Surrogate-model predictions

We ran estimated HSE on a cadmium–tin defect pair (CdHf–SnHf) in o-hafnium(IV) oxide (Pca2<sub>1</sub>) and found that its pairing energy ((Cd<sub>Hf</sub>-Sn<sub>Hf</sub>)<sup>0</sup> from Cd<sub>Hf</sub><sup>0</sup> + Sn<sub>Hf</sub><sup>0</sup>, energy released on pairing) is 0.28 eV.